Machine-learning estimates, not calculations

Fm-3m aluminum(111)/Pm-3n V3Sb(100) stack | estimated r2SCAN+rVV10 | work of separation 3.1 J/m²
Pm-3m YPt3(100) on Pm-3m YMg(100) | estimated r2SCAN+rVV10 | work of separation 4.5 J/m²
P21/m TaSe3(001) on P-4m2 CdZnTe2(112) [zincblende (110)] | estimated r2SCAN+rVV10 (remark: this method failed a lab check: work of separation) | work of separation 0.3 J/m²
P-3m1 silver subfluoride (01-11)/P-62m palladium silicide (11-21) stack | estimated r2SCAN+rVV10 | work of separation 1.8 J/m²